Surrogate-model predictions

Q: What does surrogate r2SCAN+rVV10 give for the monoclinic TiS₃(001)/pyrite-type PtAs₂(110) interface?
A: The work of separation is 0.5 J/m².

Q: What does surrogate r2SCAN+rVV10 give for the hexagonal MgB₂(101̄1)/orthorhombic FeAl₃Si₂(001) interface?
A: The work of separation is 2.2 J/m².

Q: What does surrogate r2SCAN+rVV10 give for the L12 TmIn₃(111)/trirutile MgSb₂O₆(001) interface (remark: this method failed a lab check: work of separation)?
A: The work of separation is 3 J/m².

Task: estimate the surrogate r2SCAN+rVV10 result for the body-centered cubic Nb(110)/cubic BaNbO₃(100) interface.
Answer: work of separation 2.8 J/m²

Q: What does surrogate r2SCAN+rVV10 give for Pm-3m ThRh3(100) on P21/c Ca3WO6(001) (remark: this method failed a lab check: work of separation)?
A: The work of separation is 2.1 J/m².

Q: What does surrogate r2SCAN+rVV10 give for the B2 NdCd(100)/cubic PbTe(110) interface (remark: this method failed a lab check: work of separation)?
A: The work of separation is 1.8 J/m².

Q: What does surrogate r2SCAN+rVV10 give for the NaCl-type TbAs(100)/orthorhombic BiInO₃(100) interface (remark: this method failed a lab check: work of separation)?
A: The work of separation is 1.3 J/m².

Q: What does surrogate r2SCAN+rVV10 give for Ni(001) on B-ended TaB2(0001) (aluminium diboride structure) (remark: this method has passed no lab check, and failed one on pairs that react)?
A: The work of separation is 4.7 J/m².

Q: What does surrogate r2SCAN+rVV10 give for the B1 NdSb(100)/tetragonal CuAlS₂(110) interface (remark: this method failed a lab check: work of separation)?
A: The work of separation is 0.7 J/m².

Q: What does surrogate r2SCAN+rVV10 give for the face-centered cubic Pt(111)/B2 PrCd(111) interface?
A: The work of separation is 4 J/m².

Q: What does surrogate r2SCAN+rVV10 give for Fm-3m SrO(100) on Fm-3m Cs2PbCl6(100)?
A: The work of separation is 0.2 J/m².

Q: What does surrogate r2SCAN+rVV10 give for the hexagonal ZrB₂(0001)/MgCu2-type YNi₂(111) interface?
A: The work of separation is 4.7 J/m².

Task: estimate the surrogate r2SCAN+rVV10 result for the cubic YB₁₂(110)/hexagonal Hf₅Si₃(101̄0) interface.
Answer: work of separation 4.9 J/m²

Task: estimate the surrogate r2SCAN+rVV10 result for the hexagonal Mg(0001)/orthorhombic FeAl₃Si₂(110) interface.
Answer: work of separation 1.7 J/m²

Q: What does surrogate r2SCAN+rVV10 give for Ti(0001) on Sc-ended ScB2(11−21) (aluminium diboride structure) (remark: this method has passed no lab check, and failed one on pairs that react)?
A: The work of separation is 2.9 J/m².